Machine-learning estimates, not calculations

| crystal | method | remark | work of separation [J/m²] |
|---|---|---|---|
| Pt(100) grown on PdSb2(100) | ML-predicted r2SCAN+rVV10 | - | 2.97 |
| P63/mmc Co(0001) on Pm-3m YZn(110) | ML-predicted r2SCAN+rVV10 | - | 3.34 |
| YPd3(111) grown on Re(10-11) | ML-predicted r2SCAN+rVV10 | - | 4.14 |
| Be(10-10) grown on MgB4(100) | ML-predicted r2SCAN+rVV10 | this method failed a lab check: work of separation | 2.46 |
| TaN(11-20) (P-62m) grown on BaSnO3(100) | ML-predicted r2SCAN+rVV10 | this method failed a lab check: work of separation | 1.7 |
| P4/nmm BaHCl(001) on Fm-3m NaF(100) | ML-predicted r2SCAN+rVV10 | - | 0.33 |
| Pm-3m Na3OCl(110) on P-62m NaO(10-10) | ML-predicted r2SCAN+rVV10 | - | 1.21 |
| I4/mmm Gd2BiO2(101) on Pm-3m YbHg(111) | ML-predicted r2SCAN+rVV10 | - | 1.34 |